Surrogate-model predictions for possibly hypothetical materials (not simulated directly)

When OsGaSiP7 [Pc] is calculated with ML-DD-r2SCANH with spin-orbit coupling, the offset of the lowest direct gap above the band gap computed with DD-r²SCANH is 0.115 eV.
We ran ML-DD-r2SCANH on aluminum oxyfluoride [P4$_2$/mmc, no. 131] and found that its offset of the lowest direct gap above the band gap computed with DD-r²SCANH is 0.009 eV.
We ran ML-DD-r2SCANH with spin-orbit coupling on IrWO$_4$ [R32, no. 155] and found that its offset of the lowest direct gap above the band gap computed with DD-r²SCANH is 0.086 eV.
We ran ML-DD-r2SCANH with spin-orbit coupling on BaTi$_2$O$_4$ [I4$_1$/a, no. 88] and found that its offset of the lowest direct gap above the band gap computed with DD-r²SCANH is 0.053 eV.
We ran ML-DD-r2SCANH with spin-orbit coupling on K$_2$HgSiS$_4$ [I$\bar{4}$2m, no. 121] and found that its offset of the lowest direct gap above the band gap computed with DD-r²SCANH is 0.265 eV.
We ran ML-DD-r2SCANH on Ba$_2$RuO$_5$ [I4mm, no. 107] and found that its offset of the lowest direct gap above the band gap computed with DD-r²SCANH is 0.061 eV.
We ran ML-DD-r2SCANH on PmAl2ZnInO7 [P21/c] (remark: 4f levels left out) and found that its offset of the lowest direct gap above the band gap computed with DD-r²SCANH is 0.017 eV.
When BeZn$_3$GaAgTe$_6$ [P$\bar{1}$, no. 2] is calculated with ML-DD-r2SCANH with spin-orbit coupling, the offset of the lowest direct gap above the band gap computed with DD-r²SCANH is 0.012 eV.
When K$_3$LiSiO$_4$ [P2$_1$/c, no. 14] is calculated with ML-DD-r2SCANH with spin-orbit coupling, the offset of the lowest direct gap above the band gap computed with DD-r²SCANH is 0.035 eV.
When NaSbSeTe [Cm, no. 8] is calculated with ML-DD-r2SCANH with spin-orbit coupling, the offset of the lowest direct gap above the band gap computed with DD-r²SCANH is 0.055 eV.
We ran ML-DD-r2SCANH with spin-orbit coupling on Zn5TeSe3S [P3m1] and found that its offset of the lowest direct gap above the band gap computed with DD-r²SCANH is 0.017 eV.
When cubic boron antimonide is calculated with ML-DD-r2SCANH, the offset of the lowest direct gap above the band gap computed with DD-r²SCANH is 1.276 eV.